Crystal & Space group & Method & C11 [GPa] \\
\hline
orthorhombic NaInBr4 (sodium indium bromide) & Pnma, orthorhombic & ML-r2SCAN+rVV10 & 18 \\
orthorhombic AlMo3N5 (aluminum molybdenum nitride) & Pmm2, orthorhombic & ML-DFT (r2SCAN) & 597 \\
Ba3Al3Pd7Pt7 & R3m & ML-DFT (r2SCAN) & 187 \\
tetragonal Ba4MgIn2GeBi6 & I4mm, tetragonal & ML-r2SCAN+rVV10 & 56 \\
Zr2MnV12Rh15 & P4/mmm & ML-DFT (r2SCAN) & 337 \\
Ba3LaSb2O9 & P63/mmc & ML-DFT (r2SCAN) & 169 \\
tetragonal In-Pd-Au compound In2PdAu & P4/mmm, tetragonal & ML-DFT (r2SCAN) & 119 \\
orthorhombic Al5As3Te3 & Pmm2, orthorhombic & ML-r2SCAN+rVV10 & 115 \\
SrMg2Cd4Ge3S10 & R3m & ML-r2SCAN+rVV10 & 89 \\
orthorhombic BaY2Te4 (barium yttrium telluride) & Pnma, orthorhombic & ML-r2SCAN+rVV10 & 69 \\
tetragonal La-Y-Pd compound LaY2Pd2 & P4/mbm, tetragonal & ML-DFT (r2SCAN) & 89 \\
orthorhombic ScTi2Ge (scandium titanium germanide) & Cmcm, orthorhombic & ML-DFT (r2SCAN) & 169 \\